Surrogate-model predictions

ThTe(110) (Pm-3m)/Sb2Se3(101) (Pnma) junction | ML-estimated r2SCAN+rVV10 (remark: this method failed a lab check: work of separation) | W_sep 1.41 J/m^2
Pm-3m SrTl(111) on Fm-3m Ca(111) | ML-estimated r2SCAN+rVV10 | W_sep 1.29 J/m^2
I-42m V3S(110) on C2/m Ti8Se3(20-1) | ML-estimated r2SCAN+rVV10 | W_sep 3.8 J/m^2
I4/mcm Co2B(101) on Fm-3m Pt(110) | ML-estimated r2SCAN+rVV10 | W_sep 4.99 J/m^2
Pm-3m HoHg(100) on Pnma Rb2ZnCl4(001) | ML-estimated r2SCAN+rVV10 (remark: this method failed a lab check: work of separation) | W_sep 0.68 J/m^2
Bi2Te2S(0001) (R-3m)/ZnTe(111)B (F-43m) junction | ML-estimated r2SCAN+rVV10 | W_sep 0.28 J/m^2
Hf5Te4(100) (I4/m)/ZrCoBi(110) (F-43m) junction | ML-estimated r2SCAN+rVV10 (remark: this method failed a lab check: work of separation) | W_sep 1.62 J/m^2
Mo2N(101) (I41/amd)/Na(110) (Im-3m) junction | ML-estimated r2SCAN+rVV10 | W_sep 1.36 J/m^2
Pna21 BiInO3(100) on P41212 MgAs4(100) | ML-estimated r2SCAN+rVV10 | W_sep 0.94 J/m^2
ErMg(100) (Pm-3m)/Ca2Ge(001) (Pnma) junction | ML-estimated r2SCAN+rVV10 (remark: this method failed a lab check: work of separation) | W_sep 1.4 J/m^2
Ti4O5(100) (I4/m)/Ni3Sn4(20-1) (C2/m) junction | ML-estimated r2SCAN+rVV10 | W_sep 2.26 J/m^2
Na(110) on HfO2(001) (baddeleyite structure) | ML-estimated r2SCAN+rVV10 (remark: this method failed a lab check: a work of adhesion's change between two substrates) | W_sep 0.92 J/m^2
Pd(111) (Fm-3m)/KDyS2(10-14) (R-3m) junction | ML-estimated r2SCAN+rVV10 (remark: this method failed a lab check: work of separation) | W_sep 1.5 J/m^2
HfSi(001) (Pnma)/In(001) (I4/mmm) junction | ML-estimated r2SCAN+rVV10 | W_sep 1.76 J/m^2
SrIn2O4(001) (Pnma)/BaS3(001) (P-421m) junction | ML-estimated r2SCAN+rVV10 | W_sep 0.87 J/m^2
ZrW2(110) (Fd-3m)/Ge2ON2(110) (Cmc21) junction | ML-estimated r2SCAN+rVV10 (remark: this method failed a lab check: work of separation) | W_sep 3.51 J/m^2
P21/c Pt5Se4(001) on Pm-3m CsCl(110) | ML-estimated r2SCAN+rVV10 (remark: this method failed a lab check: work of separation) | W_sep 0.39 J/m^2
Cu3VSe4(100) (P-43m)/NaInS2(10-14) (R-3m) junction | ML-estimated r2SCAN+rVV10 | W_sep 0.79 J/m^2
Pnma BaCl2(001) on F-43m BeTe(111)B | ML-estimated r2SCAN+rVV10 | W_sep 0.58 J/m^2
ZnAs2(100) (P21/c)/AlP(100) (F-43m) junction | ML-estimated r2SCAN+rVV10 | W_sep 0.97 J/m^2
Pnma Fe3C(010) on P-3m1 TiTe2(0001) | ML-estimated r2SCAN+rVV10 | W_sep 1.59 J/m^2
OsSb2(010) (Pnnm)/SnF4(001) (I4/mmm) junction | ML-estimated r2SCAN+rVV10 | W_sep 0.3 J/m^2
Pm-3m TbHg(110) on R-3m Ca2AsI(10-14) | ML-estimated r2SCAN+rVV10 (remark: this method failed a lab check: work of separation) | W_sep 1 J/m^2
Rh2O3(001) (Pbcn)/Bi12SiO20(110) (I23) junction | ML-estimated r2SCAN+rVV10 | W_sep 1.19 J/m^2
TaSe3(001) (P21/m)/Tc(10-11) (P63/mmc) junction | ML-estimated r2SCAN+rVV10 | W_sep 2.67 J/m^2
Fm-3m Au(110) on Fm-3m NaCl(100) | ML-estimated r2SCAN+rVV10 (remark: this method failed a lab check: work of separation) | W_sep 0.46 J/m^2
Pm-3m Ni3Si(111) on P63/mcm Zr5Al3C(0001) | ML-estimated r2SCAN+rVV10 | W_sep 3.89 J/m^2
Nb4O5(100) (P42/nmc)/TbMg(111) (Pm-3m) junction | ML-estimated r2SCAN+rVV10 | W_sep 3.12 J/m^2
MoP(0001) (P-6m2)/GaN(111)A (F-43m) junction | ML-estimated r2SCAN+rVV10 (remark: this method failed a lab check: work of separation) | W_sep 4.77 J/m^2
interface between Na(110) and Ti-terminated Ti3SiC2(0001) | ML-estimated r2SCAN+rVV10 (remark: this method has passed no lab check, and failed one on pairs that react) | W_sep 1.29 J/m^2
P63/mcm Zr5Al3C(10-10) on P4/nmm LaOBr(001) | ML-estimated r2SCAN+rVV10 (remark: this method failed a lab check: work of separation) | W_sep 0.44 J/m^2
Bi2Te2S(0001) (R-3m)/LuTaO4(010) (P2/c) junction | ML-estimated r2SCAN+rVV10 | W_sep 0.28 J/m^2